Predictions of a model fitted to DFT for real and hypothetical materials

[ML-r2SCAN+rVV10 shifted to the HSE06 gap] K4NaCuO2S (space group P4/mmm): predicted onset above band gap = 0.541 eV
[ML-HSE06] Ti10H10BiN11 (space group Cmc21): predicted least direct gap with spin-orbit coupling = 1.41 eV
[ML-r2SCAN with HSE06 band edges] TaRh3/aluminum arsenide (110) stack (remark: this method failed a lab check): hole barrier = 1.15 eV
[ML-r2SCAN+rVV10] Pd3PtSe8 (space group R-3m): resistivity times mean free path = 100 ×10⁻¹⁶ Ω m²
[ML-r2SCAN+rVV10] Ga(010) on PtSi(011) (MnP structure) (remark: this method failed a lab check): contact angle = 56 degrees
[ML-r2SCAN+U] Co2Ni2F7 (space group P4/m): net magnetic moment = 0.001 μB per atom
[ML-r2SCAN] Sc4Ge2PtAu (space group R-3m): highest plasma frequency = 3.84 eV
[ML-r2SCAN] ScB2 (space group Fd-3m), (100) surface plane: tensile surface stress averaged over directions = 1.74 N/m